Estimates, from a fitted model

Columns: ML-estimated energy gap [electron volts]; ML-estimated static dielectric constant ε(0)
Rb6Zn9Sb2Te12Se3: 1.23 11
LaCl2.7F0.3: 6.88 10
Sm3Gd(SO)3: 2.82 19
ScCu0.95Ag0.05Te2: 0.58 19
DyNbSe4 (dysprosium niobium selenide): 1.00 19
KSbTe2O8: 3.20 16
Na2TiCrO6 (sodium titanium chromium oxide): 2.17 12
Eu(AlS2)2 (space group No. 70): 3.00 9
Sn0.16TePb0.84: 0.15 440
PrInSe3 (praseodymium indium selenide): 1.20 21
Co2Si0.7Mn0.3O4: 2.42 10
Ta2Ti2PbO11 (tantalum titanium lead oxide): 3.03 78
Zn0.44Hg0.56Se (zinc mercury selenide): 0.72 16
Mo0.25W0.75O3 (molybdenum tungsten oxide): 2.62 60
Cd3As0.7P1.3: 0.33 21
ScCr(PS3)2: 1.29 11